Machine-learning estimates, not calculations

crystal, functional, remark, work of separation [J/m²]
NiSi(111) on a Hf5Te4(110) substrate, estimated r2SCAN+rVV10, -, 2
Mo(110) on a MoSi2(101) substrate, estimated r2SCAN+rVV10, -, 4.4
HfIr3(100) on a Zr5Te4(110) substrate, estimated r2SCAN+rVV10, -, 2.8
Zn(0001) on top of Ta3N5(110), estimated r2SCAN+rVV10, this method failed its lab check, 0.9
Rh(111) on V-ended V3Si(111) (A15 structure), estimated r2SCAN+rVV10, "this method has passed no lab check, and failed one on pairs that react", 5.3
NiWO4(120) on a Bi2O2Se(112) substrate, estimated r2SCAN+rVV10, -, 0.8
ScPt3(100) on a BaAgSb(10-10) substrate, estimated r2SCAN+rVV10, this method failed a lab check: work of separation, 1.8
P63/mmc Ti2AlC(0001) on P-62m Pd2Si(0001), estimated r2SCAN+rVV10, -, 4.2
δ-NbN(100) on a BaHI(001) substrate, estimated r2SCAN+rVV10, this method failed a lab check: work of separation, 0.4
NdHg(111) on a Na3Sb(0001) substrate, estimated r2SCAN+rVV10, this method failed a lab check: work of separation, 1.2
TiSi2(010) (Fddd) on a PbBr2(001) substrate, estimated r2SCAN+rVV10, this method failed a lab check: work of separation, 0.8
Li(110) on VB(111) (CrB structure), estimated r2SCAN+rVV10, "this method has passed no lab check, and failed one on pairs that react", 2.2
P63/mmc Mo2GaC(0001) on P4/nmm WO3(001), estimated r2SCAN+rVV10, this method failed a lab check: work of separation, 1.7
ZrTe(10-10) on a HfRu(111) substrate, estimated r2SCAN+rVV10, -, 2.3
P4/mbm Mo3B2(100) on Fm-3m Na2S(110), estimated r2SCAN+rVV10, this method failed a lab check: work of separation, 1.3
Ag(110) on an AlInAs2(100) [zincblende (110)] substrate, estimated r2SCAN+rVV10, this method failed a lab check: work of separation, 1.2
PtSn2(110) on a Ti2GaC(0001) substrate, estimated r2SCAN+rVV10, -, 3.5
R-3m SmSI(0001) on P4/nmm BiOBr(001), estimated r2SCAN+rVV10, -, 0.2
P63mc Ru7B3(0001) on P-3m1 TiTe2(0001), estimated r2SCAN+rVV10, -, 2.3
YB2(11-20) on an AgGaS2(103) substrate, estimated r2SCAN+rVV10, this method failed a lab check: work of separation, 2.5
Ta2Ni(110) on a cubic CdS(100) substrate, estimated r2SCAN+rVV10, this method failed a lab check: work of separation, 2.9
rhombohedral Al2O3(0001) on a KHoS2(0001) substrate, estimated r2SCAN+rVV10, -, 0.8
Pnma MoGe2(001) on Fm-3m PtSn2(110), estimated r2SCAN+rVV10, -, 2.1
Pt2Si(101) on a FePt(101) substrate, estimated r2SCAN+rVV10, -, 2.7
Fe(110) on a RbTmS2(10-14) substrate, estimated r2SCAN+rVV10, this method failed a lab check: work of separation, 1.6
TbHg(110) on a TbMg(100) substrate, estimated r2SCAN+rVV10, -, 2.1
P6/mmm LaZn5(11-21) on Pm-3m SrTl(111), estimated r2SCAN+rVV10, -, 1.6
In(101) on a Ni3Si(110) substrate, estimated r2SCAN+rVV10, -, 3.3
Rh(111) on an YNiBi(100) substrate, estimated r2SCAN+rVV10, this method failed a lab check: work of separation, 3
P6222 TaGe2(0001) on P-6m2 WC(11-20), estimated r2SCAN+rVV10, -, 4
Rh(110) on a Ru7B3(11-20) substrate, estimated r2SCAN+rVV10, -, 5
Sr(111) on top of BeAl2O4(100), estimated r2SCAN+rVV10, this method failed a lab check: a work of adhesion's change between two substrates, 1.8